Calculated results with some random noise added

Calculations on a Ti-for-Hf substitution (Ti_Hf) in o-hafnium oxide (#29) with approximate DFT-HSE06 yield a transition level above valence band (+1/0) of 0.48 eV.